ML-r²SCAN+rVV10 gives Ta₀.₈₈B₀.₁₂O₀.₉₅₂N₀.₉₅₂ glass (remark: a learned potential made the glass) a mass density ρm of 8.41 g/cm³.